Properties predicted by machine learning for real and hypothetical materials (not first-principles results):

Q: What does ML-r²SCAN+U give for orthorhombic LiNiAsO4 (Imma)?
A: The vibrational free energy F_vib at T = 50 K is 76 meV per atom.

Q: What does ML-r²SCAN+rVV10 give for rhombohedral Na4SnBr6 (R-3c)?
A: The vibrational free energy F_vib at T = 50 K is 17 meV per atom.